formula; symmetry; theory; remark; result
PuCr2BiS9; Pc; ML-r2SCAN+rVV10 and r2SCAN; -; mean longitudinal optical phonon energy 23 meV
copper chromium nitride (CuCrN2); R-3m; ML-PBEsol; -; unsigned degree of spin polarisation at EF 6 %
Sr2Sn(IO3)6; P21/c; ML-HSE06; -; estimated min. direct gap (incl. SOC) 4.6 eV
amorphous Hf80La20 oxynitride with 19% N; -; ML-r2SCAN+rVV10; a learned potential made the glass; mean bond length 2.21 Å